Estimates, from a fitted model

Columns: ML-estimated band gap [eV]; ML-estimated static dielectric constant ε(0); ML-estimated volume modulus [GPa]; ML-estimated heat conductivity [W/(m K)]
Tm1.9Y0.1S3, 2.66 15.2 77 2.07
Cr2Te0.3S2.7, 0.85 16.6 72 2.77
KCdAg3C6N6, 4.37 5.3 19 1.12
Li0.66Cu1.34CdSnS4, 1.63 9.9 60 1.95
Cu2Ge0.75Si0.25S3, 1.82 11.2 80 1.58
BaGeS6Sc2, 2.26 15.5 52 1.26
Ag2EuS4Sn, 1.87 12.5 42 0.65
Ba2MnAg1.86Te0.2Se2O1.8, 1.18 19.1 58 1.01